{"compound": "In0.9375Ga0.0625As–AlAs0.375Sb0.625 heterointerface (substrate: GaSb(001))", "method": "ML-HSE06+SOC", "remark": "this method failed a lab check", "ΔEc (second layer relative to the first layer) [eV]": 1.15}
{"compound": "Ba2Ge3O8", "space_group": "C2/m, no. 12", "system": "oxygen self-interstitial (O_i)", "method": "ML-r2SCAN with HSE06 band edges", "remark": "further charges may be stable", "charge-state transition level (1+/0) referenced to the VBM [eV]": 1.19}
{"compound": "amorphous SiO2/HfO2 with an oxide layer of 75% Sr and 25% Tc", "method": "ML-r2SCAN", "remark": "a learned potential made the glass; this method failed a lab check; the HfO2 is largely crystalline", "change in threshold voltage [V]": -0.868}
{"compound": "IrLa8Zn2", "space_group": "C2/m, no. 12", "method": "ML-r2SCAN", "predicted band-gap energy [eV]": 0.00}
{"compound": "GaN/In0.0625Al0.5625Ga0.375N on Al0.25Ga0.75N(0001)", "method": "ML-HSE06+SOC", "remark": "this method failed a lab check", "ΔEc (second layer relative to the first layer) [eV]": 0.44}
{"compound": "CuFe2Mn", "space_group": "P4/mmm, no. 123", "method": "ML-r2SCAN", "bulk modulus B [GPa]": 141}
{"compound": "ordered Mg0.5Cd0.5S", "space_group": "I-42d, no. 122", "method": "ML-r2SCAN", "ion-clamped dielectric constant (r²SCAN)": 4.52}
{"compound": "Rh2HgSiTe3S", "space_group": "Cm", "system": "N on S's site", "method": "ML-HSE06", "remark": "further charges may be stable", "charge-state transition level (0/1-) referenced to the VBM [eV]": 0.02}
{"compound": "Ccce AuSn4(010) on a P-31m SrSb2O6(10-11) substrate", "method": "ML-r2SCAN+rVV10 with HSE06 band edges", "remark": "this method failed a lab check", "n-type Schottky barrier height [eV]": 0.87}
{"compound": "ordered CdSe0.75S0.25", "space_group": "Pmn2_1, no. 31", "system": "silver-for-cadmium substitution (Ag_Cd)", "method": "an ML model of the study of a defect (r2SCAN+rVV10, against HSE06's band edges, with one trapped carrier's self-interaction removed)", "remark": "further charges may be stable", "mid-gap defect formation energy in the most favourable chemical-potential limit [eV]": 0.68}
{"compound": "CrN2W", "space_group": "P-3m1, no. 164", "method": "ML-r2SCAN", "ρ(300 K) [uOhm cm]": 27.2}
{"compound": "C2Hf3N", "space_group": "Immm, no. 71", "system": "C_N–N_C double antisite, charge: 0", "method": "ML-r2SCAN", "E_f (close antisite pair) [eV]": 0.08}